U2TaAl20Ru3 [Cmmm, #65] was studied in ML-r²SCAN, where its lowest plasmon frequency equals 17 eV.